# A fitted model's guesses (not first-principles results)

[ML-HSE06+SOC] GaAs/Zn0.25Mg0.75S0.875Te0.125 interface on a (001) In0.8125Al0.1875As substrate (remark: this method failed a lab check): VBO (GaAs − Zn0.25Mg0.75S0.875Te0.125) = 1.40 eV